Surrogate-model predictions

gallium monophosphide (GaP), O–Cu defect pair (O_{i}–Cu_{i}) by estimated HSE => binding energy (Fermi level in the middle of the gap, isolated defects minus complex) 0.28 eV
wurtzite GaN (P63mc), C on Ga's site next to interstitial Cr by surrogate HSE => binding energy (neutral pair from neutral constituents, isolated defects minus complex) 2.43 eV